Estimates, from a fitted model

Table. ML-estimated Vickers hardness [HV].
SiW3 | 1624
AgSmSrS₃ | 226
SiV5Ge2 | 1032
Ti3Ni | 584
Sc₀.₈Y₀.₂H₁.₉ | 509
Gd₂Mg₂Si₃Ni₃ | 621
TiO12 | 199
Ce2Fe3Si | 762
AlCuNiPt | 469
AgFeBa₃Se₂S₇ | 240
Al₃Fe₅ | 566
Tl₅Pr₃O₁₂ | 582
Ta₀.₉₄V₀.₀₆C | 2961
TmTiB₄ | 2035
CsH₂PS₄ | 104
Co₃Y₂Si₂ | 880
Ag₀.₀₃S₁.₉₄Te₂.₈₈₁₂Se₀.₀₅₈₈ | 93
NiTb₂Ge₂ | 570
Ti₀.₀₈V₀.₉₂C | 3276
TiPt2 | 429
Ag₅Al₃F₁₄ | 249
Ru₅Sr | 431
Fe₂.₆₆Ir₅Si₁.₉₆Mo₀.₀₄ | 848
C₂CePd | 829